Machine-learning estimates for real and hypothetical materials.

According to ML-HSE06 + spin-orbit coupling, MgS/In0.375Al0.625P on GaAs(110) (remark: this method failed a lab check) has an electron barrier from the first layer into the second of -0.4 eV.